Estimates, from a fitted model

For each compound: ML-estimated band gap [electron-volts]; ML-estimated enthalpy of formation [eV/at.]
FeGa2.9Al0.1: 0.41 -0.21
CaMgSeF: 3.01 -2.56
Sr0.9Ba0.1HfS3: 2.24 -2.08
RbErGeS4: 3.12 -1.47
Ba2P2Pt2O11: 2.57 -2.21
Al0.832In0.168Sb0.8As0.2: 1.47 -0.30
CsCd4Ga5Se12: 2.28 -0.80
MgTiO4: 3.57 -2.76
KTi2BiS6: 1.16 -1.18
Tl2In2SeO3: 1.94 -1.16
EuTlPSe4: 1.82 -0.89
Sr(ORb)Cl·4H2O: 6.04 -1.51
AgAl0.9Ga0.1Te2 (I-42d): 2.10 -0.42
AgScTiS4: 0.89 -1.42
LaV0.85Ru0.15O4: 1.96 -3.06
In2Ag2Bi2S3Cl8: 2.12 -0.87